Estimates only: a machine-learned model predicted what each named method would give, and no value below is a calculation or measurement. Some random noise has been added.

Using estimated r2SCAN, we find that the relaxed adhesion energy (work per area to split the interface, minimized over which surface keeps the impurity) for LaB6(111) (calcium hexaboride structure) coated with Al(111), with 10.1 atoms/nm² of S at the boundary (remark: not checked against measurements) is 0.10 J/m².
With the estimated HSE06 functional, the defect-pair binding energy for a single Au interstitial in the first coordination shell of W occupying one Cu site in Cu2O (Pn-3m) (remark: all defects neutral) works out to 3.6 eV.
The table lists the estimated HSE06 pairing energy (isolated neutral defects minus neutral pair, positive if bound) for the W interstitial next to C occupying one O site in cuprite Cu2O as 2.6 eV.
With exchange and correlation described by estimated HSE06, the defect-pair binding energy (all species neutral, positive for attraction) for the nearest-neighbour pair of the N interstitial and the S_Ge substitutional defect in SiGe is 2.41 eV.
Note on a defect pair in SiO2 with a single B atom replacing Si next to substitutional Pt on the Si site: neutral-pair binding energy (positive when the pair is more stable than its separate neutral parts) with estimated HSE06 is 3.20 eV.
